Approximate values: calculated results with some random noise added.

With exchange and correlation described by approximate PBE0, the complex binding energy (As_Si^{+1} + F_O^{+1} -> (As_Si-F_O)^{+2}, energy cost of separating the pair) for a F–As defect pair (F_O–As_Si) in quartz (SiO2) (P3_221, #154) is about -1.1 eV.
In the approximate r2SCAN+rVV10 with HSE06 band edges description of a vertical PtSe2/WS2 heterostructure of monolayers, the CBO (PtSe2 − WS2) is about -0.08 eV.
Approximate HSE06 + SOC | AlxGa1−xSb (x = 0.0625)/AlSb, strained to GaSb (001) | CBO (AlSb − Al0.0625Ga0.9375Sb) | about 0.30 eV
Density functional theory with approximate HSE06 + SOC puts the segregation energy with respect to a bulk site for P at film void site 1 (neighbors Ti ×3, Si ×3) in a-Ti0.50Si0.50/Si contact stack sample #23 at -1.21 eV.
Estimated complex binding energy (Ti_Si^{0} + Va_Si^{0} -> (Ti_Si-Va_Si)^{0}, energy cost of separating the pair) for a vacancy–Ti defect pair (Va_Si–Ti_Si) in 4H-SiC (P6_3mc, #186) (remark: Ti_Si–v_Si(0) can rearrange into a lower defect; Ti_Si–v_Si can rearrange into a lower defect; v_Si can rearrange into a lower defect) (approximate HSE06 hybrid DFT): about 0.0 eV.
Note on a NbAu2(11-20)/Ca3Ti2O7(100) stack (remark: this method failed a lab check: a barrier's change between two metals on one substrate): Schottky barrier height for holes with approximate r2SCAN+rVV10 with HSE06 band edges is about 3.2 eV.
Turning to a MoN contact on 6H-SiC(000-1) (remark: this method failed its lab check), the approximate r2SCAN with HSE06 band edges Schottky barrier height for electrons amounts to 1.3 eV.
Approximate r2SCAN meta-GGA puts the 3D migration barrier for diffusion of interstitial S in Si (Fd-3m, #227, diamond-cubic, net charge 0) at 1.4 eV.
The approximate HSE06 hybrid DFT number for the complex binding energy (neutral defects, energy cost of separating the pair) of a Sc–Mg defect pair (Sc_Ti–Mg_Ti) in antiferrodistortive SrTiO3 (remark: sensitive to the host's soft mode; the perfect host can distort, which the reference lacks; Mg_Ti–Sc_Ti(0) has rearranged away from the named sites; the host may rearrange around Mg_Ti–Sc_Ti(0); the host may rearrange around Mg_Ti(0)) is about -0.47 eV.
Density functional theory with approximate r2SCAN meta-GGA puts the complex binding energy (H_i^{-1} + H_i^{-1} -> (H_i-H_i)^{-2}, energy cost of separating the pair) for a H–H defect pair (H_i–H_i) in cuprite (Cu2O) (remark: the host may rearrange around H_i–H_i(-2); the host may rearrange around H_i(-1)) at 0.84 eV.
